Surrogate-model predictions

With ML-predicted HSE06 hybrid DFT, we obtain for a Mo-on-Al substitution complexed with a Ge-on-Al substitution in alpha-Al2O3 (remark: shallow levels aren't counted) a (-4/-3) CTL above the VBM of 7.92 eV. With surrogate HSE06 hybrid DFT, we obtain for a Zn-on-Sn substitution complexed with a Lu-on-Sn substitution in rutile SnO2 (P42/mnm, #136) (remark: shallow levels aren't counted) a (-2/-1) CTL above the VBM of 1.6 eV. With ML-HSE06 hybrid DFT, we obtain for Cl on N's site next to Si on Ga's site in wurtzite GaN (P63mc) (remark: shallow levels aren't counted) a (+1/+3) CTL above the VBM of 2.3 eV. Calculations on an interstitial H atom complexed with a P-on-O substitution in monoclinic HfO2 with surrogate HSE06 hybrid DFT yield a binding energy E_b (isolated defects minus complex) for Fermi level at the host's own trapped hole's level of -1.3 eV. With surrogate HSE06 hybrid DFT, we obtain for a Ge-on-Zn substitution complexed with a Ga-on-Zn substitution in B4 ZnO a binding energy E_b (isolated defects minus complex) for (Ga(Zn)–Ge(Zn))^+2 formed from Ga(Zn)^+1 + Ge(Zn)^+1 of -0.53 eV. With ML-predicted HSE06 hybrid DFT, we obtain for In on Ge's site next to interstitial Be in α-quartz GeO2 (P3121) a binding energy E_b (isolated defects minus complex) for Fermi level at the host's own trapped hole's level of 0.4 eV. Calculations on a Ca-on-Si substitution complexed with an Al-on-Si substitution in quartz (SiO2) (P3221, #154) with ML-predicted HSE06 hybrid DFT yield a binding energy E_b (isolated defects minus complex) for (Al(Si)–Ca(Si))^+1 formed from Al(Si)^0 + Ca(Si)^+1 of 1.79 eV. Calculations on P on Se's site next to P on Se's site in 2H-WSe2 (P63/mmc) with ML-HSE06 hybrid DFT yield a binding energy E_b (isolated defects minus complex) for Fermi level in the middle of the gap of -0.25 eV.